Neural-network predictions for known or invented materials (not first-principles results):

We ran ML-r2SCAN+D3 on amorphous As₂₆Ga₁₃Sb₁₃S₄₈ (remark: a learned potential made the glass) and found that its ΔEf is -0.26 eV per atom.

When amorphous Sr51Ga49 oxynitride with 12% N is calculated with ML-r2SCAN meta-GGA (remark: a learned potential made the glass), the ΔEf is -2.44 eV per atom.

We ran ML-r2SCAN+D3 on amorphous Te₅₃Si₄₇ (remark: a learned potential made the glass) and found that its ΔEf is 0.02 eV per atom.

When amorphous Si38Al33Y29 oxide is calculated with ML-r2SCAN meta-GGA (remark: a learned potential made the glass), the ΔEf is -3.26 eV per atom.